Formula	Symmetry	Case	Functional	Remark	Result
Sc6InS4	Cmcm	neutral S vacancy, S-rich	ML-r²SCAN	-	defect formation enthalpy ΔH_f 4.52 eV
K0.5Ag0.5NbO3/AgNbO3 on K0.5Ag0.5TaO3(001)	-	-	an ML model of a dielectric-dependent hybrid + spin-orbit coupling	this method failed a lab check	band offset VBM(first layer) − VBM(second layer) -0.40 eV
BaZnSnSe4	I222	-	ML-r²SCAN+rVV10	-	predicted energy gap 1.97 eV
In0.1875Al0.5625Ga0.25As0.875P0.125–GaSb heterointerface, (110) orientation, at the in-plane lattice constant of Si0.93Ge0.07	-	-	ML-HSE06 + spin-orbit coupling	this method failed a lab check	band offset CBM(second layer) − CBM(first layer) -0.14 eV
amorphous SiO2/HfO2 gate stack with 50% B–50% Sr oxide dipole layer	-	-	ML-r²SCAN	a learned potential made the glass; this method failed a lab check; the HfO2 is largely crystalline	V_t shift -0.783 V
Lu2FeGe2	C2/m	-	ML-r²SCAN	-	G 63 GPa
Hf3Pt4Al2	P-3m1	-	ML-r²SCAN	-	Drude plasma energy ħΩ_p 2.92 eV
LiH5Os3O4	P21/c	-	ML-rev-vdW-DF2	-	predicted energy gap 0.00 eV